Estimated by a model fitted to DFT

Co2B (101) (I4/mcm) grown on ZnO (11-20) (P6_3mc) was studied in ML-predicted r²SCAN+rVV10 (remark: this method failed a lab check: work of separation), where its work of interfacial separation equals 1.7 J/m^2.